Values estimated by a neural network:

formula  symmetry  functional  onset of direct absorption at 1 per μm [eV]
USrF6  Fm-3m, no. 225  ML-r²SCAN+U shifted to the HSE06 gap  6.9